Predictions of a model fitted to DFT for possibly hypothetical materials.

ZrZn3B (Pm-3m) | ML-r²SCAN | average interband dielectric loss factor ε″ over the 800–2500 nm band 21.4
TiPtCuGa (F-43m) | ML-r²SCAN | real dielectric function ε1(633 nm) 2.8